Machine-learning estimates, not calculations

tetragonal AcOBr (001) on cubic FeSi (100) by surrogate r2SCAN+rVV10 => work of separation 0.91 J/m²
tetragonal W2B (211) on hexagonal Co (0001) by surrogate r2SCAN+rVV10 => work of separation 5.07 J/m²
tetragonal ZnF2 (100) on cubic KBr (100) by surrogate r2SCAN+rVV10 => work of separation 0.44 J/m²
La (001) deposited on Zr-terminated Zr2SnC (0001) (211 MAX type) by surrogate r2SCAN+rVV10 (remark: this method has passed no lab check, and failed one on pairs that react) => work of separation 2.32 J/m²
P6222 NbSi2(0001) on R-3m KHoS2(0001) by surrogate r2SCAN+rVV10 (remark: this method failed a lab check: work of separation) => work of separation 0.31 J/m²
Im-3m V(110) on I23 Bi12SiO20(110) by surrogate r2SCAN+rVV10 (remark: this method failed a lab check: work of separation) => work of separation 3.89 J/m²
cubic FeRh (110) on tetragonal Ti3Ge (110) by surrogate r2SCAN+rVV10 => work of separation 3.64 J/m²
Cmcm SrSn(111) on Fm-3m LaBi(100) by surrogate r2SCAN+rVV10 => work of separation 0.86 J/m²
Fd-3m C(100) on I-42d CuBS2(101) by surrogate r2SCAN+rVV10 => work of separation 2.08 J/m²
tetragonal GeO2 (100) on orthorhombic YF3 (010) by surrogate r2SCAN+rVV10 => work of separation 0.37 J/m²
P6/mmm TaB2(10-12) on Fm-3m Yb(100) by surrogate r2SCAN+rVV10 => work of separation 2.6 J/m²
tetragonal TaP (001) on anti-ThCr2Si2-type Gd2BiO2 (103) by surrogate r2SCAN+rVV10 => work of separation 3.1 J/m²